Rough figures, taken from calculations and perturbed at random

| Formula | Symmetry | Case | Method | Remark | Result |
|---|---|---|---|---|---|
| fluorite CaF2 | - | La-for-Ca substitution paired with a La-for-Ca substitution | approximate DFT-HSE06 | the host may rearrange around La_Ca–La_Ca(-2); the host may rearrange around La_Ca(-1) | association energy ((La_Ca–La_Ca)′′ from La_Ca′ + La_Ca′, energy cost of separating the pair) 1.06 eV |
| wurtzite GaN | P63mc | Cd on Ga's site next to a vacancy of Ga | approximate DFT-HSE06 | Cd_Ga–v_Ga can rearrange into a lower defect | E(2−/3−) - E_VBM 2.37 eV |
| alpha-Al2O3 | - | C-for-Al substitution paired with the O self-interstitial | approximate DFT-HSE06 | - | E(2+/+) - E_VBM 1.63 eV |
| diamond cubic Si | Fd-3m | As on a lattice site paired with In on a lattice site | approximate DFT-HSE06 | - | association energy ((As_Si–In_Si)× from As_Si• + In_Si′, energy cost of separating the pair) 0.7 eV |